A fitted model's guesses for known or invented materials (not first-principles results).

PdAg$_{24}$P$_7$Te$_{32}$ in P1 by ML-r2SCAN+rVV10 → E$_f$ 0.01 eV atom⁻¹
Fm-3m Au(100) on F-43m GaSb(110) by ML-r2SCAN+rVV10 (remark: this method failed a lab check) → W$_{sep}$ 1.46 J/m^2